Read every value below as a machine-learned estimate of what the stated method would give, not as a calculation or measurement. Some random noise has been added.

For germanium containing one vanadium atom in an interstitial position attached to a cluster of three B substituted next to a vacancy, the interstitial detachment energy (cost of moving the added interstitial far from the cluster, all species neutral) at the surrogate HSE06 level of theory is 4.5 eV.
When a vacancy on the Si sublattice in SiGe, ordered as zinc blende (the real alloy is random) after capturing a single Cu interstitial is treated with surrogate HSE06, the neutral-state binding energy is 3.27 eV.
If you need the neutral complex binding energy for a pair of adjacent defects in SiGe (F-43m) comprising a single vanadium interstitial and an empty Ge lattice site, surrogate HSE06 gives 2.6 eV.
The surrogate HSE06 functional places the binding energy (cost of moving the two defects far apart, all species neutral) for the first-neighbour pair formed by Zr on the Ge sublattice and In on a host lattice site in germanium at 0.1 eV.
The entry for the complex formed when an extra Al atom between lattice sites joins the vacancy-centred Sb2V cluster in Ge records the surrogate HSE06 capture energy (drop in energy on adding one neutral interstitial to the neutral cluster) as 4.2 eV.
With exchange and correlation described by surrogate HSE06, the binding energy (energy released when two neutral defects form a neutral pair) for Ni at an interstitial site and substitutional Sr on the Ge site side by side in SiGe, ordered as zinc blende (the real alloy is random) is 2.1 eV.
Checked the surrogate HSE06 cluster binding energy (isolated neutral vacancy and dopants minus the neutral cluster) for a vacancy with one Se and three Si on neighbouring lattice sites in germanium and got 1.9 eV.
The value we adopt for the surrogate HSE06 binding energy (energy released when two neutral defects form a neutral pair) of the nearest-neighbour pair of an interstitial Cu atom and O at a site normally held by Ge in Ge is 1.7 eV.
The surrogate HSE06 functional places the defect-defect binding energy for Au at a site normally held by Ge directly beside substitutional vanadium in germanium (remark: all defects neutral) at about 1.0 eV.
